formula & space group & case & method & remark & result \\
\hline
C11H10O3N2S & Cm & (20-1) surface & ML-r²SCAN+rVV10 & - & ionization potential (IP) 5.42 eV \\
glassy Sn-Si-In-Zn-O (cation ratio Sn:Si:In:Zn = 63:16:10:11) & - & - & ML-DFT-r2SCAN & a learned potential made the glass & total dielectric constant (electronic + ionic) 13.0 \\
monoclinic BiP$_2$O$_7$ & No. 14 & - & ML-DFT-HSE06 & - & estimated E$_g$ 0.32 eV \\
triclinic C$_8$H$_{11}$SO$_7$(1$\bar{1}$0) surface & No. 2 & from the bulk band edges & ML-DFT-HSE06 & - & ionization potential (IP) 6.57 eV \\
monoclinic Hf$_4$SC & No. 10 & - & ML-r²SCAN+rVV10 & - & B$_0$ 145 GPa \\
Si4B11SbPC11 & Cm & (010) surface, from the bulk band edges & ML-r²SCAN+rVV10 & - & ionization potential (IP) 5.11 eV \\
Al0.25Ga0.75As0.875Sb0.125/Al0.375Ga0.625Sb on InP(001) & - & - & ML-HSE06+SOC & this method failed a lab check & CBO (Al$_{0.375}$Ga$_{0.625}$Sb relative to Al$_{0.25}$Ga$_{0.75}$As$_{0.875}$Sb$_{0.125}$) 0.47 eV \\
beta-eucryptite (LiAlSiO$_4$) & No. 181 & Zn incorporated on the Li sublattice (Zn$_{Li}$) & ML-r²SCAN with HSE06 band edges & further charges may be stable & (+1/0) level relative to the valence band maximum 5.53 eV \\
tetragonal Na$_3$Sn$_4$S$_8$ & No. 99 & - & ML-DFT-HSE06 & - & estimated E$_g$ 0.00 eV \\
La0.5Bi0.5InO3/CaZr0.75Ti0.25O3 on NaTa0.5Nb0.5O3(001) & - & - & an ML model of a dielectric-dependent hybrid+SOC & this method failed a lab check & VBO (La$_{0.5}$Bi$_{0.5}$InO$_3$ relative to CaZr$_{0.75}$Ti$_{0.25}$O$_3$) 1.16 eV \\
Zn5O4 & Pc & - & ML-DFT-r2SCAN & - & resistivity ρ at 300 K 31.7 μΩ·cm \\
glassy Te-As-In (27 at.% As and 7 at.% In, balance Te) & - & - & ML-r²SCAN with HSE06's shift & a learned potential made the glass; this method failed a lab check & estimated Tauc gap 0.69 eV \\
trigonal Cu$_2$SiS$_3$ & No. 144 & - & ML-r²SCAN+rVV10 & - & estimated E$_g$ 1.48 eV \\
P4/mmm FePt(100) on P63mc AlN(11-20), fit 4 & - & - & ML-r²SCAN+rVV10 & this method failed a lab check & interface separation energy 2.34 J/m2 \\
amorphous SiO2/HfO2 with an oxide layer of 75% Ta and 25% U & - & - & ML-DFT-r2SCAN & a learned potential made the glass; this method failed a lab check; the HfO2 is largely crystalline & ΔV$_{th}$ -0.274 V \\
Al$_x$Ga$_{1-x}$As (x = 0.875)/GaP$_{1-x}$Sb$_x$ (x = 0.3125) heterojunction (substrate: GaAs(110)) & - & - & ML-HSE06+SOC & this method failed a lab check & CBO (GaP$_{0.6875}$Sb$_{0.3125}$ relative to Al$_{0.875}$Ga$_{0.125}$As) 0.18 eV \\